Approximate values from a learned model for possibly hypothetical materials.

ML-DFT-r2SCAN run on Ga₂Si₂O₇ (P2₁/c) finished: electron band mass = 0.42 mₑ
ML-r2SCAN+rVV10 with HSE06 band edges run on Zr(0001) on Sr-ended SrZrO3(010) (orthorhombic perovskite structure) finished: n-type Schottky barrier height = 0.80 eV
ML-r2SCAN+rVV10 with HSE06 band edges run on SrMgS₂ (Pnma), vacant Mg site, in the growth that favours it most (remark: further charges may be stable) finished: formation energy with the Fermi level at midgap = 0.47 eV
ML-r2SCAN+rVV10 run on SrMg₅P₄ (P3̄m1), (0001)-oriented surface finished: ionization potential = 4.09 eV
ML-r2SCAN+rVV10 run on Bi (R-3m), dilute Si solute finished: heat of solution with respect to the pure elemental solute = 1.23 eV
ML-DFT-r2SCAN run on Mg₄HgCd₄S₉ (P3m1), temperature: 300 finished: κL (avg., isotopically pure, 300 K, r2SCAN-BTE) = 4.7 W/m-K
ML-r2SCAN+rVV10 run on amorphous Al₂₃.₆Y₁₅.₆Hf₃O₄₃.₉N₁₃.₉ (remark: a learned potential made the glass) finished: volumetric mass density = 4.52 g/cm³
ML-DFT-r2SCAN run on amorphous La₂₆.₄Si₁₂.₄Ti₂.₅O₃₇.₆N₂₁.₁ (remark: a learned potential made the glass) finished: energy of formation = -2.67 eV per atom